- a-W–Sb–Te (31 at.% W, 21 at.% Sb and 48 at.% Te): ML-r2SCAN+rVV10 (remark: a learned potential made the glass) density 8.03 g/cm³
- ZrSn2Se4 (Pbam): ML-r2SCAN+rVV10 mean lattice thermal conductivity with one isotope of each element at 300 K by the Boltzmann equation in r2SCAN 1.23 W/(m K)